Estimates, from a fitted model

# ML-estimated total thermal conductivity [W/m·K]; ML-estimated linear expansion coefficient [10⁻⁶/K]
Nb5Te2: 16.2 9
SrFBaBiS3: 0.78 18
K2BaNaMn2Sb3: 1.40 24
Nd2Al3.4Ge3.6: 27.8 12
YLi2ScF8: 4.31 12
GaGdSe3: 1.01 12
P6222 Si2Os: 15.6 6.9
Ca1.25Sr3.75Sb3O12F: 1.43 12
CuCr1.56Sn0.44S4: 1.60 10
Eu5Al2Sn6: 3.38 17
LiY0.85Lu0.15F4: 4.67 12
I4/mmm MgCu2Se2: 1.14 18
KIn0.98Ga0.02Te2: 0.86 26
BaS0.05Se1.95: 0.97 17
TbNiP: 14.2 12
F-43m ScNiAs: 7.0 12
Cu3NbS3.94Se0.06: 3.84 12
Cs2TlCl3: 0.355 37
Rb2SnTeO6: 5.4 13
Ca3GaSb3: 1.48 15
Cd0.2Sr0.8F2: 2.22 19
Al1.6Fe0.4O3: 9.3 6.7
Ia-3d Bi0.3Y2.7Al5O12: 7.9 6.9
CdP: 2.34 11
Cs3InSe3: 0.51 27
Ca3Fe2Se6O18: 1.99 15
Cd0.83Be0.17Se: 2.22 5.7
F-43m ScCu0.75Ni0.25Sb: 7.9 13
Ta2Pd0.95Ni0.05S6: 12.5 12
Ga2Mg3O12Si3: 3.99 7.1
Ga0.41In0.59SiSe: 5.1 9